Estimates from a network trained on simulations for known or invented materials (not simulated directly).

orthorhombic B6 In5 La1 O18 [Pmn21, #31] / ML-r2SCAN / rigidity modulus: 66 GPa
orthorhombic In1 Ni2 Pd1 Rh3 Ta1 [Pmn21, #31] / ML-r2SCAN / bulk modulus B: 215 GPa
In0.875Ga0.125As0.5625Sb0.4375/AlAs0.8125Sb0.1875 on In0.25Al0.75Sb(001) / ML-HSE06+SOC (remark: this method failed a lab check) / CBM of AlAs0.8125Sb0.1875 relative to In0.875Ga0.125As0.5625Sb0.4375: 0.58 eV
triclinic BaAl2O4 (barium monoaluminate) [P1, #1] / ML-r2SCAN / estimated band gap Eg: 4.70 eV
FrIBr2 [R-3m] / ML-r2SCAN+rVV10 / effective mass of holes: 2.09 m0
tetragonal ordered In0.75Al0.25P [I-42m, #121], P_Al center / ML-r2SCAN with HSE06 band edges (remark: further charges may be stable) / E(+/0) - E_VBM: 1.25 eV
hexagonal Hf2 Os3 Zr3 [P63/mcm, #193] / ML-PBEsol / bulk modulus B: 179 GPa
orthorhombic Ba3 Pd4 [Immm, #71] / ML-r2SCAN / Drude plasma frequency: 1.98 eV